Estimated by a model fitted to DFT

P21/c MoO2(010) on Pm-3m ZrIr3(111)
functional: estimated r2SCAN+rVV10
work of separation (WoS): 2.77 J/m^2

Fm-3m Pt(111) on Pbca ZnAs(010)
functional: estimated r2SCAN+rVV10
remark: this method failed a lab check: work of separation
work of separation (WoS): 2.71 J/m^2

P-4m2 InGaSb2(100) [zincblende (110)] on R-3m RbNdSe2(10-14)
functional: estimated r2SCAN+rVV10
work of separation (WoS): 0.42 J/m^2

P21/m V2O5(001) on Pnma LaYO3(001)
functional: estimated r2SCAN+rVV10
work of separation (WoS): 1.04 J/m^2